{"formula": "melt-quenched amorphous S0.54As0.39Se0.07", "xc": "an ML model of a learned potential", "volumetric mass density [g cm⁻³]": 3.12}
{"formula": "melt-quenched amorphous lanthanum silicon aluminum oxynitride (Si/(La+Si+Al) = 0.35, Al/(La+Si+Al) = 0.12, N/(N+O) = 0.21)", "xc": "an ML model of a learned potential", "volumetric mass density [g cm⁻³]": 4.94}
{"formula": "melt-quenched amorphous Se0.71S0.13Sb0.1Ge0.06", "xc": "an ML model of a learned potential", "volumetric mass density [g cm⁻³]": 4.12}
{"formula": "a-Ga0.91As0.08Si0.01", "xc": "an ML model of a learned potential", "volumetric mass density [g cm⁻³]": 4.73}
{"formula": "amorphous Ti36Sc36Si24Y4 oxynitride with 23% N", "xc": "an ML model of a learned potential", "volumetric mass density [g cm⁻³]": 3.83}
{"formula": "amorphous Si81Sc19 oxynitride with 30% N", "xc": "an ML model of a learned potential", "volumetric mass density [g cm⁻³]": 2.74}
{"formula": "amorphous As20Sb12Te29Se39", "xc": "an ML model of a learned potential", "volumetric mass density [g cm⁻³]": 5.03}
{"formula": "amorphous Al33Sb30Sc26Ti11 oxynitride with 25% N", "xc": "an ML model of a learned potential", "volumetric mass density [g cm⁻³]": 4.27}
{"formula": "melt-quenched amorphous Te0.82As0.1Ge0.08", "xc": "an ML model of a learned potential", "volumetric mass density [g cm⁻³]": 5.57}
{"formula": "melt-quenched amorphous Si0.66Y0.23Ta0.11O1.94", "xc": "an ML model of a learned potential", "volumetric mass density [g cm⁻³]": 3.48}
{"formula": "amorphous Sb34Y33Ti33 oxide", "xc": "an ML model of a learned potential", "volumetric mass density [g cm⁻³]": 4.74}
{"formula": "amorphous As63Se23S14", "xc": "an ML model of a learned potential", "volumetric mass density [g cm⁻³]": 4.06}
{"formula": "melt-quenched amorphous S0.43Ge0.4Al0.17", "xc": "an ML model of a learned potential", "volumetric mass density [g cm⁻³]": 3.34}
{"formula": "melt-quenched amorphous yttrium silicon titanium oxynitride (Si/(Y+Si+Ti) = 0.37, Ti/(Y+Si+Ti) = 0.05, N/(N+O) = 0.3)", "xc": "an ML model of a learned potential", "volumetric mass density [g cm⁻³]": 4.36}
{"formula": "melt-quenched amorphous Si0.58Ta0.35Al0.07O2.14", "xc": "an ML model of a learned potential", "volumetric mass density [g cm⁻³]": 3.87}
{"formula": "amorphous As13La6Te59Se22", "xc": "an ML model of a learned potential", "volumetric mass density [g cm⁻³]": 5.40}
{"formula": "melt-quenched amorphous Te0.4As0.21S0.21Sb0.18", "xc": "an ML model of a learned potential", "volumetric mass density [g cm⁻³]": 5.05}
{"formula": "melt-quenched amorphous Se0.31Te0.31Ge0.15Sb0.14Si0.09", "xc": "an ML model of a learned potential", "volumetric mass density [g cm⁻³]": 4.74}
{"formula": "melt-quenched amorphous Ge0.8Mg0.2O1.8", "xc": "an ML model of a learned potential", "volumetric mass density [g cm⁻³]": 3.36}
{"formula": "melt-quenched amorphous silicon aluminum scandium magnesium oxynitride (Al/(Si+Al+Sc+Mg) = 0.34, Sc/(Si+Al+Sc+Mg) = 0.23, Mg/(Si+Al+Sc+Mg) = 0.07, N/(N+O) = 0.07)", "xc": "an ML model of a learned potential", "volumetric mass density [g cm⁻³]": 2.89}
{"formula": "amorphous Si77Y23 oxynitride with 9% N", "xc": "an ML model of a learned potential", "volumetric mass density [g cm⁻³]": 2.98}
{"formula": "melt-quenched amorphous Se0.59Si0.18Ga0.15Te0.08", "xc": "an ML model of a learned potential", "volumetric mass density [g cm⁻³]": 3.85}
{"formula": "melt-quenched amorphous Ga0.51S0.49", "xc": "an ML model of a learned potential", "volumetric mass density [g cm⁻³]": 3.66}
{"formula": "melt-quenched amorphous silicon lanthanum yttrium oxynitride (La/(Si+La+Y) = 0.31, Y/(Si+La+Y) = 0.17, N/(N+O) = 0.36)", "xc": "an ML model of a learned potential", "volumetric mass density [g cm⁻³]": 4.56}